Machine-learning estimates, not calculations

Within ML-estimated HSE06, a complex of Mg at an Al site and P substituting for O in α-Al2O3 is found to have a binding energy (positive if they attract) (Mg_Al(-1) + P_O(0) → Mg_Al–P_O(-1)) of -0.04 eV.